# A fitted model's guesses for materials that may not exist (not calculations)

| Crystal | Symmetry | Theory | Ionisation energy [eV] |
|---|---|---|---|
| Tl2CeTe3(001) surface | C2/m | ML-r2SCAN+rVV10 | 4.5 |